Estimated by a model fitted to DFT

## alpha-Al2O3 (space group R-3c), hydrogen atom at an interstitial site beside tellurium at an oxygen site
ML-estimated HSE06 results
binding energy with pair and constituents neutral: 0.2 eV

## 3C-SiC (space group F-43m), nearest-neighbor pair of interstitial Na and a S_C substitution
surrogate HSE06 results
complex binding energy for total charge +3: -0.99 eV

## La2O3, interstitial Ga atoms in the -1 charge state, hexagonal
ML-predicted HSE06 results
hopping barrier for long-range diffusion: 0.8 eV

## HfO2 (space group P21/c), W interstitial in charge state +3, monoclinic
surrogate HSE06 results
rate-limiting migration barrier: 2.9 eV

## monoclinic ZrO2, Ni-on-Zr substitution adjacent to Ag at a site normally held by Zr
ML-HSE06 results
energy released by the reaction Ag_Zr(-1) + Ni_Zr(-2) → Ag_Zr–Ni_Zr(-3): 0.53 eV

## β-Ga2O3, complex of fluorine on the oxygen site and substitutional silicon on the oxygen sublattice
ML-HSE06 results
E_B (neutral): 1.31 eV

## α-SnO (space group P4/nmm), F-on-O substitution next to the Zn_Sn substitutional defect
ML-predicted HSE06 results
binding energy for F_O(+1) + Zn_Sn(-1) → F_O–Zn_Sn(0): 0.45 eV

## zinc-blende GaAs, interstitial C adjacent to Re occupying one Ga site
ML-HSE06 results
fixed-charge binding energy for Re_Ga(0) + C_i(-1) → Re_Ga–C_i(-1): 0.98 eV

## MgO (space group Fm-3m), Ga on Mg's site next to Nb on Mg's site
surrogate HSE06 results
remark: shallow levels aren't counted
transition level for +4/+3 relative to the VBM: 2.17 eV

## bixbyite In2O3, yttrium atom occupying an indium site beside nitrogen replacing an oxygen atom
ML-estimated HSE06 results
fixed-charge binding energy for N_O(+3) + Y_In(0) → N_O–Y_In(+3): 0.01 eV

## α-quartz SiO2, single Ga atom replacing Si adjacent to one Zn atom in place of a host Si atom
ML-estimated HSE06 results
binding energy associated with Ga_Si(0) + Zn_Si(0) → Ga_Si–Zn_Si(0): 1.29 eV

## wurtzite GaN, K interstitial beside a C atom occupying a N site
ML-predicted HSE06 results
neutral-state association energy: 3.08 eV